Properties predicted by machine learning for materials that may not exist (not simulated directly).

We ran ML-DFT-r2SCAN on Y2TiAu3Al4 (space group P-4m2) and found that its free-carrier plasma frequency is 3.10 eV.

We ran ML-DFT-r2SCAN on TbYSb2 (space group P4/nmm) and found that its free-carrier plasma frequency is 2.29 eV.

We ran ML-DFT-r2SCAN on EuCr6Pd4Au2 (space group P4/nmm) and found that its free-carrier plasma frequency is 2.72 eV.

We ran ML-DFT-r2SCAN on HfNbTe4 (space group P2/m) and found that its free-carrier plasma frequency is 3.17 eV.

When CuCrSe4 (space group P2/m) is calculated with ML-r2SCAN+rVV10, the free-carrier plasma frequency is 1.97 eV.

We ran ML-r2SCAN+rVV10 on In4SnTe5 (space group I4/mmm) and found that its free-carrier plasma frequency is 4.89 eV.

We ran ML-DFT-r2SCAN on LaCoB5 (space group P4/mmm) and found that its free-carrier plasma frequency is 3.05 eV.

We ran ML-r2SCAN+rVV10 on Y3Au3Bi4 (space group R3m) and found that its free-carrier plasma frequency is 1.10 eV.

When Ca2MgAg3Ga4 (space group P-4m2) is calculated with ML-DFT-r2SCAN, the free-carrier plasma frequency is 5.82 eV.

We ran ML-DFT-r2SCAN on Ce2Zn2Au (space group P-1) and found that its free-carrier plasma frequency is 2.05 eV.

We ran ML-DFT-r2SCAN on Pd6AuZn5 (space group Immm) and found that its free-carrier plasma frequency is 5.99 eV.

We ran ML-DFT-r2SCAN on BaMg9AlSn (space group R3m) and found that its free-carrier plasma frequency is 3.58 eV.

We ran ML-DFT-r2SCAN on Hf4Ti4GaGeRh2 (space group P-6m2) and found that its free-carrier plasma frequency is 2.39 eV.

When Al2Tl49Ga7Hg14 (space group R-3) is calculated with ML-r2SCAN+rVV10, the free-carrier plasma frequency is 3.22 eV.

We ran ML-DFT-r2SCAN on BaSrAg (space group P6_3mc) and found that its free-carrier plasma frequency is 2.41 eV.

We ran ML-DFT-r2SCAN on YRhPb (space group F-43m) and found that its free-carrier plasma frequency is 4.35 eV.

When Sc3InAl2 (space group P4/mmm) is calculated with ML-DFT-r2SCAN, the free-carrier plasma frequency is 3.37 eV.

We ran ML-DFT-r2SCAN on Zn2FeNiSi4 (space group Amm2) and found that its free-carrier plasma frequency is 3.65 eV.

We ran ML-DFT-r2SCAN on Mg3Nb9Bi2O23 (space group Pmma) and found that its free-carrier plasma frequency is 1.38 eV.

We ran ML-DFT-r2SCAN on Fe3Ni8Ag2Pd2 (space group P-4) and found that its free-carrier plasma frequency is 5.26 eV.

When FeCoP2 (space group Pmc21) is calculated with ML-DFT-r2SCAN, the free-carrier plasma frequency is 2.51 eV.

When Rh5CuIn4 (space group Fmmm) is calculated with ML-DFT-r2SCAN, the free-carrier plasma frequency is 4.27 eV.

We ran ML-DFT-r2SCAN on Mg2HfRh4Sn (space group P4/mmm) and found that its free-carrier plasma frequency is 3.48 eV.

When Pr2Ru3Al14 (space group R-3m) is calculated with ML-DFT-r2SCAN, the free-carrier plasma frequency is 2.29 eV.